Predictions of a model fitted to DFT for real and hypothetical materials (not first-principles results).

ML-DFT (r2SCAN) run on AuAlSc2N4 [P2_1/m] finished: average lattice thermal conductivity κL at 300 K without isotope scattering (Boltzmann transport equation, r2SCAN) = 20.3 W/(m·K)
ML-hybrid DFT (HSE06) run on NaScCr2O8 [P-3m1], (0001) surface, from the bulk band edges finished: ionization potential = 7.90 eV